Estimates, from a fitted model

For each compound: ML-estimated ΔH_f [eV per atom]; ML-estimated incompressibility [GPa]; ML-estimated highest phonon frequency [cm⁻¹]; ML-estimated thermal conductivity [W/(m K)]; ML-estimated Debye characteristic temperature [K]
Au6Ho4S9 | -1.17 65 339 1.72 182
cubic Cu3W0.2S0.8O6 (space group #205) | -1.17 86 1165 2.39 384
CsBa2Ca3H11 | -0.59 30.5 1145 2.23 307
NbSiP | -0.79 184 443 14.8 590
CeSb2Cl13 | -1.28 10.3 405 0.77 146
In2P5 | -0.19 58 436 3.18 281
K5Pr2BO7 | -2.58 54 1024 1.17 304
Li2SeO3 | -1.77 40.1 847 2.01 389
Rb3SbS3 | -1.12 15.7 319 0.74 158
HfFe | -0.29 163 201 57 365
Be13Hf3LaCo6Sn3 | -0.35 137 584 18.2 454
Sn2Ni | -0.24 96 179 52 243
CdGaHBr4 | -0.86 13.9 1100 0.62 135
monoclinic LiAsH2Se3 (space group #14) | -0.35 13.6 1556 1.10 172
HfAl0.47Zn2.53 | -0.35 107 277 28.5 319
I4V (space group C2/m) | -0.45 12.0 281 0.70 106